Estimates for ideal, clean interfaces

1. Co₂MnGa(111) (Fm-3m)/Cr(111) (Im-3m) junction: ML-estimated r²SCAN+rVV10 work of interfacial separation 5.47 J m⁻²
2. NbSi₂(10-10) (P6₂22)/Cu(110) (Fm-3m) junction: ML-estimated r²SCAN+rVV10 work of interfacial separation 3.45 J m⁻²